Machine-learning estimates, not calculations

| Formula | Method | Remark | W_sep [J/m2] |
|---|---|---|---|
| face-centered cubic Pb(100) on hexagonal PdTe(10-10) | estimated r2SCAN+rVV10 | - | 0.9 |
| cubic TbHg(100) on bct In(001) | estimated r2SCAN+rVV10 | - | 2.3 |
| hexagonal Hf2S(0001) on rhombohedral NaTmS2(10-14) | estimated r2SCAN+rVV10 | this method failed a lab check: work of separation | 2 |
| interface between La(001) and Si3N4(0001) (β-silicon nitride structure) | estimated r2SCAN+rVV10 | this method failed its lab check | 2.6 |
| rhombohedral Sb2Te2Se(0001) on rhombohedral KYS2(0001) | estimated r2SCAN+rVV10 | - | 0.2 |
| orthorhombic ZrSi(111) on tetragonal TiAl3(101) | estimated r2SCAN+rVV10 | - | 2.6 |
| interface between Mo(110) and MgWO4(−111) (wolframite type) | estimated r2SCAN+rVV10 | this method failed a lab check: a work of adhesion's change between two substrates | 1.8 |
| rock-salt ThGe(100) on hexagonal Mg(10-10) | estimated r2SCAN+rVV10 | - | 1.5 |
| CsCl-type YAg(100) on hexagonal YB2(10-10) | estimated r2SCAN+rVV10 | - | 4.7 |
| hexagonal Hf5Al3N(0001) on cubic GaAs(111)A | estimated r2SCAN+rVV10 | this method failed a lab check: work of separation | 2.9 |
| AlB2-type ThNi2(10-10) on orthorhombic Fe3Al2Si4(010) | estimated r2SCAN+rVV10 | - | 4.8 |
| hexagonal LaZn5(11-21) on SiC(100) [F-43m] | estimated r2SCAN+rVV10 | this method failed a lab check: work of separation | 3.8 |
| monoclinic Pd7Se2(001) on trigonal Ni2In3(10-10) | estimated r2SCAN+rVV10 | - | 2.6 |
| cubic SrHg(110) on orthorhombic CaSnO3(100) | estimated r2SCAN+rVV10 | this method failed a lab check: work of separation | 2 |
| Fm-3m Ir2P(100) on Fm-3m BaO(100) | estimated r2SCAN+rVV10 | this method failed a lab check: work of separation | 1.8 |
| monoclinic Cu6Sn5(001) on hexagonal Cd(0001) | estimated r2SCAN+rVV10 | - | 1.4 |
| monoclinic TaAs2(10-1) on orthorhombic VB(010) | estimated r2SCAN+rVV10 | - | 3.1 |
| hexagonal close-packed Os(0001) on tetragonal Th2N2Te(101) | estimated r2SCAN+rVV10 | this method failed a lab check: work of separation | 1.6 |
| CuAu-type NbIr(101) on hexagonal Si3N4(10-10) | estimated r2SCAN+rVV10 | this method failed a lab check: work of separation | 3.2 |
| Cmcm NiB(010) on Pm-3m Ti3AlN(110) | estimated r2SCAN+rVV10 | - | 4.2 |
| Fm-3m Li2S(111) on P4/mmm K2PdCl4(100) | estimated r2SCAN+rVV10 | - | 0.3 |
| orthorhombic CoB(210) on B2 SmRh(100) | estimated r2SCAN+rVV10 | - | 3.9 |
| hexagonal CaAgP(10-10) on monoclinic GeS2(001) | estimated r2SCAN+rVV10 | - | 0.7 |
| orthorhombic Na2S5(011) on tetragonal Sr2TiO4(001) | estimated r2SCAN+rVV10 | - | 0.4 |